Machine-learning estimates, not calculations

ML-estimated hybrid DFT (HSE06) run on diamond-cubic Ge [Fd-3m, cubic], vacancy-mediated Cu diffusion on the Ge sublattice, -2 charge state finished: migration barrier = 0.89 eV
estimated hybrid DFT (HSE06) run on 4H-SiC, (Au_C + S_C) complex (remark: shallow levels aren't counted) finished: transition level above valence band (+1/0) = 1.78 eV
ML-estimated hybrid DFT (HSE06) run on InGaZnO4 [P2/m], Si on Zn's site next to Zr on Zn's site, an ordered alloy (remark: shallow levels aren't counted) finished: transition level above valence band (+4/+2) = 2.84 eV
ML-DFT (r2SCAN) run on zinc blende GaP [F-43m, cubic], Mn_i diffusion, +1 charge state finished: migration barrier = 0.61 eV
ML-estimated DFT (r2SCAN) run on In2O3 [Ia-3], Mo migration by the vacancy mechanism, bixbyite, on In's site, paired with a vacancy of In, charge -2 finished: migration barrier = 2.92 eV
ML-predicted hybrid DFT (HSE06) run on monoclinic HfO2, (Al_Hf + Ni_Hf) complex (remark: shallow levels aren't counted) finished: transition level above valence band (0/-1) = 1.24 eV
ML-estimated hybrid DFT (HSE06) run on beta-Ga2O3 [C2/m], interstitial Ga next to interstitial Mn finished: binding energy (positive if they attract) (Ga_i(+3) + Mn_i(0) → Ga_i–Mn_i(+3)) = 0.44 eV
ML-estimated hybrid DFT (HSE06) run on zinc blende ZnSe, (Ta_Zn + Li_i) complex (remark: shallow levels aren't counted) finished: transition level above valence band (+1/0) = 1.86 eV
ML-DFT (r2SCAN) run on wurtzite ZnO [P63mc, hexagonal], C_i diffusion, neutral finished: migration barrier = 1.76 eV
ML-hybrid DFT (HSE06) run on bulk 2H-MoS2 [P63/mmc, hexagonal], O_i diffusion, neutral finished: migration barrier = 1.58 eV
ML-estimated hybrid DFT (HSE06) run on alpha-quartz GeO2, (B_Ge + Li_Ge) complex finished: binding energy (positive if they attract) (B_Ge(-1) + Li_Ge(-2) → B_Ge–Li_Ge(-3)) = -0.48 eV
surrogate DFT (r2SCAN) run on zinc blende GaAs [F-43m, cubic], vacancy-mediated C diffusion on the As sublattice, -2 charge state finished: migration barrier = 2.51 eV
estimated hybrid DFT (HSE06) run on wurtzite AlN, (Br_N + H_i) complex finished: binding energy (positive if they attract) (between neutral defects) = 2.89 eV
ML-predicted hybrid DFT (HSE06) run on m-ZrO2, (N_O + W_Zr) complex (remark: shallow levels aren't counted) finished: transition level below conduction band (-1/-2) = 0.14 eV
ML-hybrid DFT (HSE06) run on corundum (Al2O3), (C_Al + Mo_Al) complex (remark: shallow levels aren't counted) finished: transition level above valence band (-3/-4) = 6.59 eV
ML-hybrid DFT (HSE06) run on cubic GaSb, (Sc_Ga + O_i) complex finished: binding energy (positive if they attract) (Fermi level at mid-gap) = 0.3 eV
ML-estimated hybrid DFT (HSE06) run on wurtzite BeO [P63mc, hexagonal], (Sc_Be + C_i) complex (remark: shallow levels aren't counted) finished: transition level above valence band (+1/0) = 5.03 eV
surrogate hybrid DFT (HSE06) run on CaF2 [Fm-3m, cubic], (N_F + Co_i) complex finished: binding energy (positive if they attract) (N_F(-1) + Co_i(+2) → N_F–Co_i(+1)) = 2.44 eV
surrogate DFT (r2SCAN) run on YOF [R-3m], Ca migration by the vacancy mechanism, rhombohedral, on Y's site, paired with a vacancy of Y, charge -4 finished: migration barrier = 2.86 eV
estimated hybrid DFT (HSE06) run on wurtzite GaN [P63mc, hexagonal], (S_N + Ni_i) complex (remark: shallow levels aren't counted) finished: transition level above valence band (+3/+2) = 0.23 eV
surrogate DFT (r2SCAN) run on fcc Pt [Fm-3m, cubic], vacancy-mediated Ag diffusion on the Pt sublattice finished: migration barrier = 1.43 eV
ML-predicted hybrid DFT (HSE06) run on rock salt MgO, (N_O + Cl_i) complex (remark: shallow levels aren't counted) finished: transition level above valence band (+4/+2) = 0.19 eV
ML-estimated hybrid DFT (HSE06) run on alpha-SnO, (Si_O + O_i) complex finished: binding energy (positive if they attract) (Si_O(0) + O_i(0) + 2 h⁺ → Si_O–O_i(+2)) = 3.47 eV
estimated hybrid DFT (HSE06) run on β-Si3N4, (Ge_Si + Zr_Si) complex finished: binding energy (positive if they attract) (Fermi level at mid-gap) = -0.05 eV
ML-DFT (r2SCAN) run on diamond-cubic Si [Fd-3m, cubic], vacancy-mediated Br diffusion on the Si sublattice, +1 charge state finished: migration barrier = 1.96 eV
ML-estimated hybrid DFT (HSE06) run on C [Fd-3m], Se migration by the interstitial mechanism, diamond-cubic, charge 0 finished: migration barrier = 5.45 eV
ML-predicted hybrid DFT (HSE06) run on alpha-quartz SiO2 [P3221, trigonal], (Ge_Si + Zn_Si) complex finished: binding energy (positive if they attract) (Ge_Si(0) + Zn_Si(-1) → Ge_Si–Zn_Si(-1)) = 0.14 eV
ML-estimated hybrid DFT (HSE06) run on rutile TiO2 [P42/mnm], Li on Ti's site next to interstitial F finished: binding energy (positive if they attract) (between neutral defects) = 0.3 eV
ML-estimated hybrid DFT (HSE06) run on zircon-type ZrSiO4 [I41/amd, tetragonal], Sn_i diffusion, neutral finished: migration barrier = 0.39 eV
estimated hybrid DFT (HSE06) run on ZnTe [F-43m], Ge migration by the interstitial mechanism, zinc-blende, charge +2 finished: migration barrier = 1.09 eV
ML-predicted hybrid DFT (HSE06) run on zinc-blende SiGe [F-43m], Sb on Si's site next to vanadium (V, which isn't a vacancy) on Si's site, an ordered alloy finished: binding energy (positive if they attract) (Sb_Si(+1) + vanadium_Si(-1) → Sb_Si–vanadium_Si(0)) = 0.37 eV
ML-hybrid DFT (HSE06) run on Si2N2O [Cmc21, orthorhombic], (I_O + S_N) complex finished: binding energy (positive if they attract) (between neutral defects) = 2.16 eV